| crystal | symmetry | functional | ionisation energy [eV] |
|---|---|---|---|
| (0001) C<sub>2</sub>HN<sub>3</sub> surface | P6<sub>3</sub>/mcm | ML-r2SCAN+rVV10 | 6.40 |
| (10-2) RbCd<sub>2</sub>InS<sub>4</sub> surface | P2<sub>1</sub> | ML-r2SCAN+rVV10 | 5.33 |
| (10-10) K<sub>3</sub>ReO<sub>5</sub> surface | P-3 | ML-r2SCAN | 4.25 |
| (20-1) Na<sub>5</sub>Mo<sub>2</sub>F<sub>13</sub> surface | C2/m | ML-r2SCAN+U+rVV10 | 5.86 |